Estimates, from a fitted model

Columns: ML-estimated band gap [electronvolts]; ML-estimated highest phonon frequency [cm⁻¹]; ML-estimated dielectric constant; ML-estimated Debye temperature Θ_D [K]
LiNaMgS2 | 4.22 386 10.0 415
ZnSc2Te4 | 0.59 246 16.2 210
Rb2Hg2CoCl8 | 3.09 341 7.5 141
VCd2CoO6 | 1.86 812 11.8 359
SrAgSi2 | 0.52 423 17.0 335
K2BaV2Se11 | 1.27 362 11.3 169
Y4TiS4O4 | 0.98 603 25.4 384
Cd3Sb2(SeCl4)2 (C2/m, #12) | 3.04 283 23.0 170